Estimated by a model fitted to DFT

When Li(110) on Pd2Si(11−21) (Fe2P structure) is calculated with ML-estimated r²SCAN+rVV10 (remark: this method has passed no lab check, and failed one on pairs that react), the separation work is 2.3 J/m2.

When NiSi(001) on a NbGe2(10-11) substrate is calculated with ML-estimated r²SCAN+rVV10, the ideal work of separation (W_sep) is 3 J/m2.

When SnO(001) on an Ar(111) substrate is calculated with ML-estimated r²SCAN+rVV10, the ideal work of separation (W_sep) is 0.1 J/m2.

We ran ML-estimated r²SCAN+rVV10 on P63cm GdInO3(10-10) on P63cm YInO3(10-10) and found that its ideal work of separation (W_sep) is 3.1 J/m2.

We ran ML-estimated r²SCAN+rVV10 on TaNi2(001) on a LaZn5(10-10) substrate and found that its ideal work of separation (W_sep) is 3.5 J/m2.

We ran ML-estimated r²SCAN+rVV10 on Ag2F(01-11) on a MoB(001) substrate and found that its ideal work of separation (W_sep) is 2.2 J/m2.

When Mo3Ga(111) on a LaMg2(111) substrate is calculated with ML-estimated r²SCAN+rVV10, the ideal work of separation (W_sep) is 3 J/m2.

We ran ML-estimated r²SCAN+rVV10 on cubic CdSe(110) on a ScNiSb(110) substrate and found that its ideal work of separation (W_sep) is 1.7 J/m2.